Estimates for ideal, clean interfaces

At the ML-estimated r2SCAN+rVV10 level, the monoclinic CuAl(001)/tetragonal tin(110) interface shows an ideal work of separation of 1.9 J/m^2.